cubic F₈Mg₂Ti in I-43d, cubic by ML-r2SCAN shifted to the HSE06 gap -> direct optical absorption coefficient α at λ = 589 nm 0.0 per μm
tetragonal F₆K₂S in I4/m, tetragonal by ML-r2SCAN shifted to the HSE06 gap -> direct optical absorption coefficient α at λ = 589 nm 0.0 per μm
orthorhombic Ga₆NiS₁₅Sr₅ in Ama2, orthorhombic by ML-r2SCAN shifted to the HSE06 gap -> direct optical absorption coefficient α at λ = 589 nm 0.0 per μm
RbNaReF6 in P-31c by ML-r2SCAN shifted to the HSE06 gap -> direct optical absorption coefficient α at λ = 589 nm 0.0 per μm
MnSm2O4 in Pnma by ML-r2SCAN shifted to the HSE06 gap -> direct optical absorption coefficient α at λ = 589 nm 0.0 per μm
Ba2CeUS6 in P-1 by ML-r2SCAN+rVV10 shifted to the HSE06 gap -> direct optical absorption coefficient α at λ = 589 nm 0.0 per μm
triclinic Br₃Cl₃F₂Pu₂ in P-1, triclinic by ML-r2SCAN+rVV10 shifted to the HSE06 gap -> direct optical absorption coefficient α at λ = 589 nm 3.1 per μm
triclinic BrCl₆Fr₄IRb₄ in P-1, triclinic by ML-r2SCAN+rVV10 shifted to the HSE06 gap -> direct optical absorption coefficient α at λ = 589 nm 0.0 per μm